Estimated by a model fitted to DFT

Within surrogate r2SCAN+rVV10, cubic LaSn3 (110) on a rock-salt CdO (100) substrate (remark: this method failed a lab check: work of separation) is found to have a work of separation of 1.4 J/m2.

fcc Ag (100) on a pyrochlore Ca2Ta2O7 (110) substrate was studied in surrogate r2SCAN+rVV10 (remark: this method failed a lab check: work of separation), where its work of separation equals 0.5 J/m2.

Within surrogate r2SCAN+rVV10, Pnnm PtGe2(010) on I-42m Cu2CdGeSe4(001) (remark: this method failed a lab check: work of separation) is found to have a work of separation of 0.9 J/m2.

antiperovskite Ti3InN (111) on a hexagonal PdTe (10-10) substrate was studied in surrogate r2SCAN+rVV10, where its work of separation equals 2.6 J/m2.

hexagonal Hf (10-10) on a D03 LaMg3 (110) substrate was studied in surrogate r2SCAN+rVV10, where its work of separation equals 2.4 J/m2.

Within surrogate r2SCAN+rVV10, Ruddlesden-Popper Ca3Ti2O7 (100) on a rock-salt LiF (100) substrate is found to have a work of separation of 0.7 J/m2.

Fm-3m CdF2(111) on P21/c Ag2SiS3(10-1) was studied in surrogate r2SCAN+rVV10, where its work of separation equals 0.6 J/m2.

tetragonal Sm2O2Te (102) on a trigonal CaZn2P2 (10-11) substrate was studied in surrogate r2SCAN+rVV10, where its work of separation equals 0.9 J/m2.

tetragonal HfSiS (001) on a cubic TaIr3 (100) substrate was studied in surrogate r2SCAN+rVV10, where its work of separation equals 2.3 J/m2.

CsCl-type HoHg (100) on an α-Cr2O3 (01-12) substrate was studied in surrogate r2SCAN+rVV10 (remark: this method failed a lab check: work of separation), where its work of separation equals 3.2 J/m2.

hexagonal Ru7B3 (10-10) on a hexagonal Co (10-10) substrate was studied in surrogate r2SCAN+rVV10, where its work of separation equals 4.6 J/m2.

Ibam Ti6Ge5(110) on P-31c Ti6O(10-10) was studied in surrogate r2SCAN+rVV10, where its work of separation equals 3.9 J/m2.

tetragonal Ta2B (101) on a cubic Ir (111) substrate was studied in surrogate r2SCAN+rVV10, where its work of separation equals 5.5 J/m2.

Within surrogate r2SCAN+rVV10, cubic Ni3Ge (100) on a cubic ScPt (110) substrate is found to have a work of separation of 3.9 J/m2.

tetragonal Nb3Si (100) on a tetragonal ZnP2 (001) substrate was studied in surrogate r2SCAN+rVV10 (remark: this method failed a lab check: work of separation), where its work of separation equals 2.6 J/m2.

monoclinic TaSe3 (001) on a tetragonal Nb5Te4 (100) substrate was studied in surrogate r2SCAN+rVV10, where its work of separation equals 0.9 J/m2.